Estimates for ideal, clean interfaces

According to ML-estimated r2SCAN+rVV10, the WN(10-10) [P-6m2]/HgIn(11-20) [R-3m] interface has a work of separation per unit area of 0.93 J/m².
At the ML-estimated r2SCAN+rVV10 level, the C(0001) [P6_3/mmc]/Mg3Sb2(10-11) [P-3m1] interface (remark: this method failed a lab check: work of separation) shows a work of separation per unit area of 0.3 J/m².
According to ML-estimated r2SCAN+rVV10, the WSe2(0001) [P6_3/mmc]/Bi2OS2(001) [P4/nmm] interface has a work of separation per unit area of 0.35 J/m².
At the ML-estimated r2SCAN+rVV10 level, I4/mmm In(001) on Fd-3m C(100) (remark: this method failed a lab check: work of separation) shows a work of separation per unit area of 3.11 J/m².
According to ML-estimated r2SCAN+rVV10, the ZrPtGe(001) [Pnma]/Co2FeSi(110) [Fm-3m] interface has a work of separation per unit area of 3.68 J/m².
At the ML-estimated r2SCAN+rVV10 level, the SiC(111)B [F-43m]/Tl2PtCl6(111) [Fm-3m] interface shows a work of separation per unit area of 0.9 J/m².
At the ML-estimated r2SCAN+rVV10 level, the Cu(001)/Pd2Si(0001) interface (remark: this method has passed no lab check, and failed one on pairs that react) shows an interface separation energy of 2.85 J/m².
According to ML-estimated r2SCAN+rVV10, the PmPo(100) [Fm-3m]/YIr2(111) [Fd-3m] interface has a work of separation per unit area of 2.19 J/m².
According to ML-estimated r2SCAN+rVV10, the ScS(100) [Fm-3m]/LaN(100) [Fm-3m] interface (remark: this method failed a lab check: work of separation) has a work of separation per unit area of 2.33 J/m².
According to ML-estimated r2SCAN+rVV10, the Ag2ZnSiS4(010) [Pc]/YI3(0001) [R-3] interface has a work of separation per unit area of 0.25 J/m².
At the ML-estimated r2SCAN+rVV10 level, the Nb3Au(110) [Pm-3n]/Ni3Se2(01-12) [R32] interface shows a work of separation per unit area of 3.61 J/m².
At the ML-estimated r2SCAN+rVV10 level, Pm-3m RuAl(110) on Fm-3m CrN(100) (remark: this method failed a lab check: work of separation) shows a work of separation per unit area of 2.66 J/m².
At the ML-estimated r2SCAN+rVV10 level, the NdCd(110) [Pm-3m]/Pt(110) [Fm-3m] interface shows a work of separation per unit area of 4.64 J/m².
According to ML-estimated r2SCAN+rVV10, Im-3m Ta(110) on Pm-3m FeRh(100) has a work of separation per unit area of 4.41 J/m².
According to ML-estimated r2SCAN+rVV10, the NaCl(100) [Fm-3m]/SrSnO3(101) [Pnma] interface has a work of separation per unit area of 1.12 J/m².
According to ML-estimated r2SCAN+rVV10, R-3m PtCoO2(0001) on Fm-3m ThO2(111) (remark: this method failed a lab check: work of separation) has a work of separation per unit area of 2.49 J/m².
According to ML-estimated r2SCAN+rVV10, the MnPt(101) [P4/mmm]/PtGe2(010) [Pnnm] interface has a work of separation per unit area of 2.55 J/m².
According to ML-estimated r2SCAN+rVV10, the Te(10-10) [P3_121]/Li3TaO4(001) [C2/c] interface has a work of separation per unit area of 0.29 J/m².
At the ML-estimated r2SCAN+rVV10 level, the Y6WO12(11-20) [R-3]/AgScO2(0001) [R-3m] interface shows a work of separation per unit area of 1.66 J/m².
At the ML-estimated r2SCAN+rVV10 level, the TaRu(110) [P4/mmm]/TiAl(110) [P4/mmm] interface shows a work of separation per unit area of 3.99 J/m².
At the ML-estimated r2SCAN+rVV10 level, the TaSb2(001) [C2/m]/Y6WO12(10-11) [R-3] interface (remark: this method failed a lab check: work of separation) shows a work of separation per unit area of 2.33 J/m².
According to ML-estimated r2SCAN+rVV10, C2/m In2Ge2O7(110) on R-3m B6As(10-11) has a work of separation per unit area of 2.4 J/m².
At the ML-estimated r2SCAN+rVV10 level, the MgB2(10-11) [P6/mmm]/BN(110) [F-43m] interface (remark: this method failed a lab check: work of separation) shows a work of separation per unit area of 1.14 J/m².
At the ML-estimated r2SCAN+rVV10 level, P63/mmc ScTe(10-13) on Fm-3m ThO2(111) (remark: this method failed a lab check: work of separation) shows a work of separation per unit area of 1.13 J/m².
According to ML-estimated r2SCAN+rVV10, I4/mmm Sr2TiO4(001) on Fm-3m RbF(100) has a work of separation per unit area of 0.96 J/m².
At the ML-estimated r2SCAN+rVV10 level, the Ba(110)/Ta-ended tungsten carbide-type TaN(0001) interface (remark: this method has passed no lab check, and failed one on pairs that react) shows an interface separation energy of 2.17 J/m².
At the ML-estimated r2SCAN+rVV10 level, R-3m Bi(01-12) on P42/mnm IrO2(100) shows a work of separation per unit area of 1.58 J/m².
According to ML-estimated r2SCAN+rVV10, the B6O(01-12) [R-3m]/ZnGeN2(010) [Pna2_1] interface has a work of separation per unit area of 3.56 J/m².
At the ML-estimated r2SCAN+rVV10 level, the SrS2(001) [I4/mcm]/CuCrO2(1-102) [R-3m] interface shows a work of separation per unit area of 1.19 J/m².
According to ML-estimated r2SCAN+rVV10, the NiB(010) [Cmcm]/Sn(110) [I4_1/amd] interface has a work of separation per unit area of 1.75 J/m².
At the ML-estimated r2SCAN+rVV10 level, the GdSb(100) [Fm-3m]/NaH(100) [Fm-3m] interface (remark: this method failed a lab check: work of separation) shows a work of separation per unit area of 0.64 J/m².
According to ML-estimated r2SCAN+rVV10, the TbHg(110) [Pm-3m]/LuPd(111) [Pm-3m] interface has a work of separation per unit area of 2.31 J/m².